Estimates, from a fitted model

For each compound: ML-estimated formation energy [eV/atom]; ML-estimated atomic volume Ω [Å³]; ML-estimated melting point [K]
GdSi₂ClO₅, -3.26 14.24 1586
MnBi2, -0.06 26.3 775
CdHg₂Te₃, -0.27 33.7 986
As2WO7, -1.65 13.90 968
Ce₃Ti₆NiTeO₂₂, -3.03 11.85 1680
Sn₅Ni₂, -0.21 20.2 907
Cs₄Te₂S₃Cl₂₄, -0.90 29.6 483
DyTlHg₆Te₃S₁₁, -0.42 26.2 909
K3Mg3HCCl12, -1.80 24.6 562
RbP7, -0.21 24.6 750
KHoO₂, -3.10 15.94 2236
BiSe₀.₅S₀.₅I (Pnma), -0.38 30.9 796
CuPd₃, -0.08 14.07 1526
CaS2, -1.64 21.5 1404
LiCa, -0.03 32.9 642
KMg₃V₃BrO₁₃, -2.41 13.92 1276
Fe₂Mg₃, 0.03 17.06 1077
SbW₆S₈, -0.62 18.44 1693
Na₂ZnO₂, -1.64 13.49 1231
CoHF₄ (Cmcm), -1.98 11.29 614
Zn₀.₁Co₂.₉O₄, -1.37 9.36 1848
LiAu₂, -0.37 17.05 1198
Ho₃Tl₄I₃O₅, -2.16 23.4 1314
NbCo, -0.18 14.12 1719
RbErIn₂Au₅, -0.48 22.1 1155
LiSmAs₂O₇, -2.29 12.73 1350
Ho₃BiWO₉, -3.01 13.22 1889
Nb3.89Ge0.11 (Pm-3n), -0.06 17.99 2441
Sr₃F₈, -3.56 14.25 1078
Ga₂CuTe₂Cl₄, -0.93 27.4 658
BaI3K, -1.92 44.9 840
NiTe4 (Im-3m), -0.13 26.0 896